Estimates for ideal, clean interfaces

With estimated r2SCAN+rVV10, we obtain for orthorhombic FeAl3Si2(001) deposited on cubic calcium selenide (100) (remark: this method failed a lab check: work of separation) a work of separation of 1.04 J/m².
Calculations on hexagonal AuSn(10-10) deposited on cubic niobium nitride (100) with estimated r2SCAN+rVV10 yield a work of separation of 1.13 J/m².